Estimates, from a fitted model

# ML-estimated melting point [kelvins]; ML-estimated room-temperature thermal conductivity [W/m·K]; ML-estimated atomic volume [Å³/atom]; ML-estimated heat of formation [eV/atom]; ML-estimated highest Γ-point phonon frequency [cm⁻¹]
KNiI3: 842 0.76 34.1 -0.84 218
MnPtAs: 1189 7.6 16.59 -0.46 238
ErSiSe: 1754 9.3 22.3 -1.37 368
Si3C2Se6S4: 570 2.46 26.7 -0.22 1246
Li4H4Au: 792 14.1 9.92 -0.34 1273
TeCo: 1293 15.1 17.90 -0.20 236
B4Mo: 2467 78 7.99 -0.29 966
AuAs2: 893 15.0 20.1 -0.02 221
Ni7Ge: 1507 37.6 11.16 -0.15 286
Cs2Hg3S2O10: 896 1.15 16.74 -1.41 1149
AlH9C3: 304 3.83 10.14 -0.14 3306